Surrogate-model predictions

[ML-estimated HSE06] m-hafnia, B replacing Hf next to Ba replacing Hf (remark: shallow levels aren't counted): transition level below conduction band (0/-1) = 4.79 eV